Ba2GaO6Sb in Fm-3m, No. 225, neutral Sb vacancy, Sb-rich conditions
functional: ML-r2SCAN meta-GGA
formation energy: 10.45 eV

yttrium molybdate in Pbcn, No. 60
functional: ML-r2SCAN+rVV10
bulk modulus: 32.8 GPa

Au3Br12Y in R-3c, No. 167
functional: ML-r2SCAN meta-GGA
remark: without LO-TO splitting
highest zone-center phonon: 256 cm-1

Ca in hcp Co at 550 K
functional: ML-r2SCAN meta-GGA
free energy of segregation to grain boundaries: -1.38 eV

Al2Si2Ti in Cmcm, No. 63
functional: ML-r2SCAN meta-GGA
estimated band gap: 0.00 eV

(0001)-oriented TiZn3 surface in P6_3/mmc, No. 194
functional: ML-r2SCAN meta-GGA
work function: 4.19 eV

Co (0001) coating on B-terminated ZrB2 (0001)
functional: ML-r2SCAN+rVV10
remark: this method failed a lab check
work of separation: 5.15 J/m²

orthorhombic GeS (100)/hexagonal Cr2AlC (0001) interface
functional: ML-r2SCAN+rVV10
remark: this method failed a lab check
work of separation: 2.91 J/m²